Compound; Symmetry; Method; Specific surface energy [J m⁻²]
Zr3In (10-10) surface; P63/mmc, #194; ML-DFT-r2SCAN; 1.6